Calculated results with some random noise added

| crystal | case | method | remark | binding energy (positive if they attract) (Ca_Hf(0) + W_Hf(+2) → Ca_Hf–W_Hf(+2)) [eV] |
|---|---|---|---|---|
| monoclinic HfO2 | nearest-neighbor pair of a W_Hf substitution and a Ca_Hf substitution | approximate HSE06 | the host may rearrange around Ca_Hf–W_Hf(+2); the host may rearrange around Ca_Hf(0) | 0.21 |